Estimated by a model fitted to DFT

Formula; Theory; Remark; Work of separation [J/m2]
hexagonal BeO(101̄0)/tetragonal CaHBr(001); ML-r2SCAN+rVV10; -; 0.26
cubic VN(100)/trigonal Te(101̄0); ML-r2SCAN+rVV10; this method failed a lab check: work of separation; 0.74
cubic LaRu₂(111)/orthorhombic GdAlO₃(110); ML-r2SCAN+rVV10; this method failed a lab check: work of separation; 2.15
K(110) on Ta-terminated ε-TaN-structured TaN(0001); ML-r2SCAN+rVV10; this method has passed no lab check, and failed one on pairs that react; 1.67
cubic PtIn₂(111)/tetragonal CoGa₃(111); ML-r2SCAN+rVV10; -; 1.67
hexagonal Os(101̄1)/cubic HoTe(100); ML-r2SCAN+rVV10; -; 2.7
cubic CoSi₂(111)/hexagonal WC(101̄0); ML-r2SCAN+rVV10; -; 3.43
tetragonal MoSi₂(001)/cubic NbIr₃(100); ML-r2SCAN+rVV10; -; 5.28